Surrogate-model predictions for possibly hypothetical materials

Compound	Space group	Case	Theory	Remark	Transition level above valence band (+1/0) [eV]
Ra3ZrF10 (radium zirconium fluoride)	Cmcm, no. 63	O on the F site (O_F)	ML-r²SCAN with HSE06 band edges	further charges may be stable	2.0
Ba2PtOF6	Cc, no. 9	Ba vacancy (V_Ba)	ML-DD-RSH-CAM	further charges may be stable	1.5
Ba2MgWO6	Fm-3m	Ta on W's site	ML-HSE06	further charges may be stable	0.4
Ba3Sr4O7 (barium strontium oxide)	Immm, no. 71	Ga on the Sr site (Ga_Sr)	ML-HSE06	further charges may be stable	3.2
AlSi2P	R3m	Si vacancy	ML-r²SCAN+rVV10 with HSE06 band edges	further charges may be stable	0.5
GaReO5 (gallium rhenium oxide)	I-4, no. 82	Cl on the O site (Cl_O)	ML-HSE06	further charges may be stable	2.8
Ga2O3 (gallium oxide)	I41/amd, no. 141	vanadium on the Ga site	ML-r²SCAN with HSE06 band edges	further charges may be stable	2.8
Na3BP2	P21/c	Pm on Na's site	ML-r²SCAN with HSE06 band edges	further charges may be stable; 4f levels left out	1.7
YBiSe3 (yttrium bismuth selenide)	P21/m, no. 11	Ge on the Bi site (Ge_Bi)	ML-DD-RSH-CAM	further charges may be stable	0.8
Mg2Po2Ge3W4O24	C2/m	interstitial O	ML-r²SCAN with HSE06 band edges	further charges may be stable	1.2
Li2MgSe2 (lithium magnesium selenide)	R3m, no. 160	Cl on the Se site (Cl_Se)	ML-HSE06	further charges may be stable	3.4
MgC2O4	P4mm, no. 99	native Mg interstitial (Mg_i)	ML-DD-RSH-CAM	further charges may be stable	6.1